Estimates, from a fitted model

For each compound: ML-estimated bulk modulus [GPa]; ML-estimated coefficient of thermal conductivity [W/(m K)]; ML-estimated formation enthalpy [eV/atom]; ML-estimated volume per atom [Å^3]
Al4C is 112 21 -0.09 14.53
F2 is 4.01 2.3 -0.22 15.15
LaGe4P12 is 52 3.8 -0.30 19.92
CrH2O2 is 57 4.0 -1.4 8.23
GaTi6SiC4 is 170 27 -0.9 12.21
GeAu is 95 38 -0.01 18.70
Er2Ge4CN6 is 120 4.8 -0.67 13.62
Mn0.996Fe0.003Mg0.01CO2.991 is 112 4.2 -1.9 10.28
monoclinic Sb5Zr (C2/m) is 51 10 -0.32 27.5
Na3ClO5 is 34.5 1.9 -1.2 13.20
GaRbF4 is 46.9 2.5 -3.1 14.89
WTb3B7 is 186 7.7 -0.62 11.97
SrGdO3 is 105 4.1 -3.2 15.55
FeF12 is 8.6 1.8 -0.79 14.36
C2O3 is 12.9 4.5 -1.0 12.28
NbCu2Ag3O6 (C2/m) is 102 1.6 -1.2 13.15